{"formula": "Mg4CaTe5", "sg": "#139", "case": "(100)-oriented surface, from the bulk band edges", "xc": "ML-r²SCAN+rVV10", "ionization potential (IP) [eV]": 4.78}